ML estimates for known or invented materials:

Calculations on tetragonal Sr2CaWO6 with ML-DFT (r2SCAN) yield a high-frequency dielectric constant of 4.01. Calculations on monoclinic GdWO4Br (space group #12) with ML-r²SCAN and HSE06 yield a high-frequency dielectric constant of 3.43. Calculations on rhombohedral Cu4PbP10 (space group #160) with ML-DFT (r2SCAN) yield a high-frequency dielectric constant ε_∞ (r2SCAN) of 13.9. Calculations on NaBaAsTe3 (space group P-3) with ML-DFT (r2SCAN) yield a high-frequency dielectric constant ε_∞ (r2SCAN) of 7.03. Calculations on orthorhombic C9H8S3 (space group #19) with ML-r²SCAN and r²SCAN+rVV10 yield a high-frequency dielectric constant of 3.45. Calculations on monoclinic BaSn(AsO4)2 (space group #12) with ML-hybrid DFT (HSE06) yield a high-frequency dielectric constant of 2.92. With ML-DFT (r2SCAN), we obtain for orthorhombic CsCuSe2 (space group #29) a high-frequency dielectric constant ε_∞ (r2SCAN) of 6.58. Calculations on rhombohedral NaLaS2 (space group #166) with ML-DFT (r2SCAN) yield a high-frequency dielectric constant of 4.74.